Estimated by a model fitted to DFT

compound; symmetry; case; theory; result
wurtzite AlN; -; substitutional Mn on the Al site and I at a site normally held by N on neighbouring sites; ML-HSE06; binding energy (positive if they attract) (between neutral defects) 3.62 eV
θ-Al2O3; -; fluorine interstitial paired with interstitial lithium; ML-HSE06; binding energy when E_F lies at the valence band's top -0.26 eV
β-Si3N4; -; Sc_Si-V_N complex; ML-predicted HSE06; complex binding energy with E_F at the valence band's top 2.59 eV
wurtzite ZnO; -; Fe interstitial in the first coordination shell of Sc at a site normally held by Zn; ML-predicted HSE06; binding energy (attraction positive) for Sc_Zn(+1) + Fe_i(0) → Sc_Zn–Fe_i(+1) 0.06 eV
Si-I; -; nearest-neighbour configuration of an interstitial Li atom and Pd at a site normally held by Si; ML-HSE06; binding energy of the pair in charge state +1 0.32 eV
diamond-cubic Ge; Fd-3m; nearest-neighbor pair of zinc at a germanium site and platinum in place of one germanium atom; surrogate HSE06; complex binding energy, Pt_Ge(+1) + Zn_Ge(-2) → Pt_Ge–Zn_Ge(-1) 0.89 eV
α-quartz SiO2; P3221; Nb on Si's site next to a vacancy of Si; estimated HSE06; E_B (neutral) 4.75 eV
4H-SiC; -; interstitial C next to interstitial Ni; ML-predicted HSE06; association energy for C_i(-1) + Ni_i(0) → C_i–Ni_i(-1) 1.59 eV
SiGe, ordered as zinc blende (the real alloy is random); -; Bi on Si's site next to a vacancy of Si; ML-HSE06; binding energy (attraction positive) for Bi_Si(+1) + v_Si(-2) → Bi_Si–v_Si(-1) 1.05 eV
diamond (C); -; nearest-neighbour pair of the N interstitial and the B-on-C substitution; ML-predicted HSE06; binding energy, neutral complex from neutral partners 3.34 eV
monoclinic HfO2; -; Be_i defect next to one Zr atom in place of a host Hf atom; ML-HSE06; energy released by the reaction Zr_Hf(0) + Be_i(+2) → Zr_Hf–Be_i(+2) 0.05 eV
2H-MoS2; P63/mmc; Be on Mo's site next to O on S's site; estimated HSE06; binding energy (positive if they attract) (Be_Mo(-2) + O_S(0) → Be_Mo–O_S(-2)) 0.25 eV